Surrogate-model predictions

ML-estimated r2SCAN+rVV10 predicts that PtSn(10-11) [P63/mmc] with a BaPd(010) [Cmcm] overlayer has an ideal work of separation (W_sep) of 1.8 J/m2.
ML-estimated r2SCAN+rVV10 gives LaNi2(111) [Fd-3m] with a hafnium diboride (10-11) [P6/mmm] overlayer an ideal work of separation (W_sep) of 3 J/m2.
ML-estimated r2SCAN+rVV10 predicts that NbIr3(111) [Pm-3m] with a scandium trialuminide (100) [Pm-3m] overlayer has an ideal work of separation (W_sep) of 4.6 J/m2.
ML-estimated r2SCAN+rVV10 gives GaO2H(100) [Pnma] with a strontium sulfide (100) [Fm-3m] overlayer an ideal work of separation (W_sep) of 0.6 J/m2.
ML-estimated r2SCAN+rVV10 gives RbHoO2(10-11) [R-3m] with a calcium oxide (100) [Fm-3m] overlayer an ideal work of separation (W_sep) of 0.4 J/m2.
ML-estimated r2SCAN+rVV10 predicts that Ba3SnO(110) [Pm-3m] with a Nb5B6(010) [Cmmm] overlayer has an ideal work of separation (W_sep) of 1.4 J/m2.
ML-estimated r2SCAN+rVV10 gives I4/mmm NbGa3(112) on Im-3m Mo(110) an ideal work of separation (W_sep) of 4.4 J/m2.
ML-estimated r2SCAN+rVV10 gives potassium tetrachloropalladate(II) (001) [P4/mmm] with a terbium monotelluride (100) [Fm-3m] overlayer (remark: this method failed a lab check: work of separation) an ideal work of separation (W_sep) of 0.8 J/m2.
ML-estimated r2SCAN+rVV10 predicts that scandium niobate (010) [P2/c] with an aluminum fluoride (01-12) [R-3c] overlayer has an ideal work of separation (W_sep) of 1.1 J/m2.
ML-estimated r2SCAN+rVV10 gives lanthanum oxide (0001) [P-3m1] with a titanium ditelluride (0001) [P-3m1] overlayer (remark: this method failed a lab check: work of separation) an ideal work of separation (W_sep) of 0.5 J/m2.
ML-estimated r2SCAN+rVV10 predicts that P63mc InN(11-20) on P63/mmc YCuO2(11-22) has an ideal work of separation (W_sep) of 1.9 J/m2.
ML-estimated r2SCAN+rVV10 gives erbium arsenide (100) [Fm-3m] with a LaPt2(110) [Fd-3m] overlayer an ideal work of separation (W_sep) of 2 J/m2.
ML-estimated r2SCAN+rVV10 predicts that platinum diphosphide (110) [Pa-3] with a zinc aluminate (110) [Fd-3m] overlayer has an ideal work of separation (W_sep) of 1.5 J/m2.
ML-estimated r2SCAN+rVV10 predicts that dicobalt silicide (001) [Pnma] with a LiPd(10-11) [P-6m2] overlayer has an ideal work of separation (W_sep) of 3.1 J/m2.
ML-estimated r2SCAN+rVV10 gives BaMg2Bi2(0001) [P-3m1] with a ditantalum boride (001) [I4/mcm] overlayer (remark: this method failed a lab check: work of separation) an ideal work of separation (W_sep) of 1.8 J/m2.
ML-estimated r2SCAN+rVV10 predicts that Nb3Si2(100) [P4/mbm] with a BaPd(010) [Cmcm] overlayer has an ideal work of separation (W_sep) of 1.7 J/m2.
ML-estimated r2SCAN+rVV10 predicts that Fd-3m LaRu2(111) on Fm-3m ZrO2(111) (remark: this method failed a lab check: work of separation) has an ideal work of separation (W_sep) of 1.4 J/m2.
ML-estimated r2SCAN+rVV10 predicts that Ir4Si5(001) [P21/m] with an Ag3Sn(001) [Pmmn] overlayer has an ideal work of separation (W_sep) of 2.1 J/m2.
ML-estimated r2SCAN+rVV10 predicts that Pm-3m YZn(100) on Pm-3m VRh3(100) has an ideal work of separation (W_sep) of 4.1 J/m2.
ML-estimated r2SCAN+rVV10 predicts that thulium oxyiodide (001) [P4/nmm] with a gallium arsenide (100) [F-43m] overlayer has an ideal work of separation (W_sep) of 0.4 J/m2.
ML-estimated r2SCAN+rVV10 gives I4/mmm Pt2Si(101) on Fm-3m Ac(111) an ideal work of separation (W_sep) of 3.4 J/m2.
ML-estimated r2SCAN+rVV10 predicts that scandium trialuminide (111) [Pm-3m] with a trivanadium silicide (111) [Pm-3n] overlayer has an ideal work of separation (W_sep) of 3.2 J/m2.
ML-estimated r2SCAN+rVV10 predicts that lithium iodide (100) [Fm-3m] with a radium(100) [Im-3m] overlayer (remark: this method failed a lab check: work of separation) has an ideal work of separation (W_sep) of 0.4 J/m2.
ML-estimated r2SCAN+rVV10 gives Fm-3m Au(111) on Pnma Li3PO4(100) (remark: this method failed a lab check: work of separation) an ideal work of separation (W_sep) of 0.6 J/m2.
ML-estimated r2SCAN+rVV10 predicts that Fd-3m Fe3O4(100) on Fm-3m LiBr(100) (remark: this method failed a lab check: work of separation) has an ideal work of separation (W_sep) of 0.6 J/m2.
ML-estimated r2SCAN+rVV10 gives hafnium dodecaboride (110) [Fm-3m] with an YNi2(110) [Fd-3m] overlayer an ideal work of separation (W_sep) of 5 J/m2.
ML-estimated r2SCAN+rVV10 predicts that Fm-3m Rh(110) on Pm-3n Nb3Sn(111) has an ideal work of separation (W_sep) of 5.7 J/m2.
ML-estimated r2SCAN+rVV10 predicts that ZrMo2(111) [Fd-3m] with a samarium(0001) [P63/mmc] overlayer has an ideal work of separation (W_sep) of 3.7 J/m2.
ML-estimated r2SCAN+rVV10 predicts that rubidium bromide (100) [Fm-3m] with a titanium digermanide (111) [Fddd] overlayer (remark: this method failed a lab check: work of separation) has an ideal work of separation (W_sep) of 0.3 J/m2.
ML-estimated r2SCAN+rVV10 gives Pm-3m ThRh3(111) on Pnma TlAgTe(101) (remark: this method failed a lab check: work of separation) an ideal work of separation (W_sep) of 1.9 J/m2.
ML-estimated r2SCAN+rVV10 gives rubidium chloride (100) [Fm-3m] with a Ba2ZnBi2(010) [Ibam] overlayer an ideal work of separation (W_sep) of 0.3 J/m2.
ML-estimated r2SCAN+rVV10 gives Fm-3m Ca(111) on I4/mcm CoSn2(101) an ideal work of separation (W_sep) of 1.7 J/m2.